- amorphous Si79Al12Sc9 oxynitride with 34% N: an ML model of a learned potential mass density ρ$_m$ 2.71 g/cm^3
- amorphous Ge$_{0.31}$As$_{0.21}$Te$_{0.42}$S$_{0.06}$: an ML model of a learned potential mass density ρ$_m$ 5.00 g/cm^3